Task: estimate the ML-r²SCAN result for intermetallic Mg$_{5}$AgAu$_{2}$ [Pbam].
Answer: resistivity times mean free path 12.5 ×10⁻¹⁶ Ω m²

Task: estimate the ML-r²SCAN result for Mn3Fe12Al [P4/mmm].
Answer: resistivity times mean free path 15.8 ×10⁻¹⁶ Ω m²

Q: What does ML-r²SCAN give for Ca$_{6}$Zr$_{2}$Zn$_{9}$Ge$_{10}$ (calcium zirconium zinc germanide) [P-6]?
A: The resistivity times mean free path is 72 ×10⁻¹⁶ Ω m².

Task: estimate the ML-r²SCAN result for intermetallic YTaFe$_{4}$ [F-43m].
Answer: resistivity times mean free path 15.3 ×10⁻¹⁶ Ω m²

Q: What does ML-r²SCAN give for MoRh$_{6}$Sb (molybdenum rhodium antimonide) [Pmm2]?
A: The resistivity times mean free path is 13.5 ×10⁻¹⁶ Ω m².

Q: What does ML-r²SCAN give for intermetallic Ca$_{3}$Cu$_{2}$Ir [C2/m]?
A: The resistivity times mean free path is 25.2 ×10⁻¹⁶ Ω m².

Task: estimate the ML-r²SCAN result for manganese monosilicide [P2$_{1}$3].
Answer: resistivity times mean free path 26.7 ×10⁻¹⁶ Ω m²

Q: What does ML-r²SCAN give for MgPd2Zn5 [P-6m2]?
A: The resistivity times mean free path is 10.0 ×10⁻¹⁶ Ω m².

Q: What does ML-r²SCAN give for intermetallic HfAlPt$_{2}$ [Amm2]?
A: The resistivity times mean free path is 19.4 ×10⁻¹⁶ Ω m².

Task: estimate the ML-r²SCAN result for La4Au5Zn3 [Pm].
Answer: resistivity times mean free path 20.5 ×10⁻¹⁶ Ω m²

Q: What does ML-r²SCAN give for intermetallic La$_{2}$Ag$_{4}$W$_{3}$Sn [P-4m2]?
A: The resistivity times mean free path is 22.3 ×10⁻¹⁶ Ω m².

Q: What does ML-r²SCAN give for intermetallic Ba$_{5}$LaRh$_{4}$ [C2/m]?
A: The resistivity times mean free path is 38.2 ×10⁻¹⁶ Ω m².

Task: estimate the ML-r²SCAN result for Cr13Si3 [Amm2].
Answer: resistivity times mean free path 38.8 ×10⁻¹⁶ Ω m²

Task: estimate the ML-r²SCAN result for La2SbPd5Se [P2].
Answer: resistivity times mean free path 39.4 ×10⁻¹⁶ Ω m²

Q: What does ML-r²SCAN give for intermetallic CeZrGa$_{4}$ [F-43m]?
A: The resistivity times mean free path is 27.2 ×10⁻¹⁶ Ω m².

Task: estimate the ML-r²SCAN result for intermetallic Sr$_{8}$Al$_{3}$ [P-1].
Answer: resistivity times mean free path 121 ×10⁻¹⁶ Ω m²

Task: estimate the ML-r²SCAN result for intermetallic Mn$_{2}$RhIr$_{9}$ [P4/mmm].
Answer: resistivity times mean free path 9.3 ×10⁻¹⁶ Ω m²

Q: What does ML-r²SCAN give for BaSiSb$_{2}$ [Cmcm]?
A: The resistivity times mean free path is 34.4 ×10⁻¹⁶ Ω m².

Q: What does ML-r²SCAN give for SrSi15Ni4Ir9 [Pm]?
A: The resistivity times mean free path is 34.8 ×10⁻¹⁶ Ω m².

Task: estimate the ML-r²SCAN result for intermetallic Ce$_{2}$Pt$_{4}$InMg [P-3m1].
Answer: resistivity times mean free path 19.3 ×10⁻¹⁶ Ω m²

Q: What does ML-r²SCAN give for V2MoPt8 [C2/m]?
A: The resistivity times mean free path is 18.0 ×10⁻¹⁶ Ω m².

Q: What does ML-r²SCAN give for intermetallic Co$_{2}$HfAg$_{9}$ [R-3m]?
A: The resistivity times mean free path is 19.5 ×10⁻¹⁶ Ω m².

Task: estimate the ML-r²SCAN result for intermetallic VRhAl [Cmcm].
Answer: resistivity times mean free path 15.7 ×10⁻¹⁶ Ω m²

Task: estimate the ML-r²SCAN result for MgGe2 [Cmcm].
Answer: resistivity times mean free path 15.7 ×10⁻¹⁶ Ω m²

Task: estimate the ML-r²SCAN result for intermetallic Ca$_{3}$Pt$_{8}$Al$_{3}$ [Immm].
Answer: resistivity times mean free path 21.3 ×10⁻¹⁶ Ω m²

Task: estimate the ML-r²SCAN result for W$_{4}$SiIr [P4/mcc].
Answer: resistivity times mean free path 12.5 ×10⁻¹⁶ Ω m²

Task: estimate the ML-r²SCAN result for intermetallic MnAg$_{3}$Al$_{2}$ [P-3m1].
Answer: resistivity times mean free path 14.5 ×10⁻¹⁶ Ω m²

Task: estimate the ML-r²SCAN+U result for Sr$_{3}$Mn$_{2}$IrO$_{9}$ (strontium manganese iridium oxide) [P-3m1].
Answer: resistivity times mean free path 39.5 ×10⁻¹⁶ Ω m²

Q: What does ML-r²SCAN give for intermetallic HfMgAl [P-62m]?
A: The resistivity times mean free path is 27.7 ×10⁻¹⁶ Ω m².

Task: estimate the ML-r²SCAN result for Ba3CaAg4 [P4/mmm].
Answer: resistivity times mean free path 15.6 ×10⁻¹⁶ Ω m²

Q: What does ML-r²SCAN give for intermetallic V$_{2}$Pd$_{6}$Zn [Fmmm]?
A: The resistivity times mean free path is 18.6 ×10⁻¹⁶ Ω m².

Q: What does ML-r²SCAN+rVV10 give for IrTe2 [Cmce]?
A: The resistivity times mean free path is 23.0 ×10⁻¹⁶ Ω m².